Machine-learning estimates for possibly hypothetical materials:

Crystal; Space group; Method; r²SCAN orientation-averaged coefficient of linear thermal expansion at 300 K [10⁻⁶/K]
VSr3Si2O8; P-3m1, No. 164; ML-r²SCAN, quasi-harmonic to first order; 10.7